| crystal | functional | remark | Vth shift [V] |
|---|---|---|---|
| amorphous SiO2/HfO2 with a mixed-oxide dipole layer (75% Rb, 25% Ge) | ML-r2SCAN | a learned potential made the glass; this method failed a lab check; the HfO2 is largely crystalline | -1.63 |
| amorphous SiO2/HfO2 with an oxide layer of 75% Be and 25% Ho | ML-r2SCAN | a learned potential made the glass; this method failed a lab check; the HfO2 is largely crystalline | -0.07 |